Surrogate-model predictions

fluorite-type CaF₂, interstitial antimony (Sbᵢ) diffusion, singly negative by ML-DFT-HSE06 -> migration barrier 0.75 eV
monoclinic HfO2 in P21/c, Be on Hf's site next to interstitial O by estimated DFT-HSE06 (remark: shallow levels aren't counted) -> transition level below conduction band (-2/-4) 2.62 eV
monoclinic ZrO₂, zinc–nitrogen complex (Zn_{Zr}–N_{O}) by estimated DFT-HSE06 (remark: shallow levels aren't counted) -> transition level above valence band (0/-3) 2.56 eV
θ-Al2O3 in C2/m, Mg on Al's site next to interstitial Li by estimated DFT-HSE06 -> binding energy (positive if they attract) (Fermi level at the conduction band's bottom) 0.34 eV
ordered ferroelectric Hf₀.₅Zr₀.₅O₂, interstitial iron (Feᵢ) diffusion, net charge +4 by ML-estimated DFT-r2SCAN -> migration barrier 2.37 eV
zinc-blende GaP in F-43m, In on Ga's site next to interstitial P by surrogate DFT-HSE06 -> binding energy (positive if they attract) (In_Ga(0) + P_i(+1) → In_Ga–P_i(+1)) 0.01 eV
4H-SiC, manganese–sulfur complex (Mnᵢ–S_{C}) by ML-predicted DFT-HSE06 (remark: shallow levels aren't counted) -> transition level above valence band (+2/+1) 1.6 eV
AlN, selenium–arsenic complex (Se_{N}–As_{Al}) by surrogate DFT-HSE06 -> binding energy (positive if they attract) (As_Al(0) + Se_N(+1) → As_Al–Se_N(+1)) 0.8 eV